# Approximate values from a learned model (not calculations)

trigonal CuCoFe (P3m1) by ML-r2SCAN, quasi-harmonic to first order => r²SCAN orientation-averaged coefficient of linear thermal expansion at 300 K 13 ×10⁻⁶ K⁻¹
orthorhombic Cu3Ti6Li8O21 (Cmcm) by ML-r²SCAN => α_V/3 at 300 K 13 ×10⁻⁶ K⁻¹
C5H5N6NaO (P21/c) by ML-r2SCAN, quasi-harmonic to first order => r²SCAN orientation-averaged coefficient of linear thermal expansion at 300 K 24 ×10⁻⁶ K⁻¹
WZr3N4 (P-3m1) by ML-r2SCAN, quasi-harmonic to first order => r²SCAN orientation-averaged coefficient of linear thermal expansion at 300 K 7 ×10⁻⁶ K⁻¹